Estimated by a model fitted to DFT

With ML-r2SCAN+rVV10, we obtain for Fe2B (211) (I4/mcm) with a MoO2 (101) (P4_2/mnm) overlayer a work of separation of 2.3 J/m².
With ML-r2SCAN+rVV10, we obtain for InGaAs2 (100) (P-4m2) [zincblende (110)] with a Zr3O (11-23) (R-3c) overlayer (remark: this method failed a lab check: work of separation) a work of separation of 2.42 J/m².
With ML-r2SCAN+rVV10, we obtain for Fm-3m Al(111) on Pm-3m BaNbO3(100) a work of separation of 1.45 J/m².
Calculations on Pm-3m TmTl(100) on Pnma NiSi(001) with ML-r2SCAN+rVV10 yield a work of separation of 3.5 J/m².
With ML-r2SCAN+rVV10, we obtain for Ta (110) (Im-3m) with a Pt2Si (100) (I4/mmm) overlayer a work of separation of 4.47 J/m².
Calculations on LiTa3O8 (110) (C2/c) with a ZrO2 (110) (Fm-3m) overlayer with ML-r2SCAN+rVV10 yield a work of separation of 2.03 J/m².
Calculations on MgRh2O4 (100) (Fd-3m) with a CdSnAs2 (100) (I-42d) overlayer with ML-r2SCAN+rVV10 yield a work of separation of 2.44 J/m².
Calculations on CdTe (100) (F-43m) with a MgH2 (100) (P4_2/mnm) overlayer with ML-r2SCAN+rVV10 yield a work of separation of 0.5 J/m².
With ML-r2SCAN+rVV10, we obtain for Pm-3m ZrRu(100) on R-3m MgAl2Se4(0001) (remark: this method failed a lab check: work of separation) a work of separation of 1.48 J/m².
Calculations on P4/mbm Hf3Ge2(111) on Pm-3m LaSn3(110) with ML-r2SCAN+rVV10 yield a work of separation of 2.38 J/m².
Calculations on I4/mmm In(110) on P63/mmc Tm(10-10) with ML-r2SCAN+rVV10 yield a work of separation of 2.48 J/m².
Calculations on AgLaOS (001) (P4/nmm) with a PdS2 (001) (Pbca) overlayer with ML-r2SCAN+rVV10 yield a work of separation of 0.96 J/m².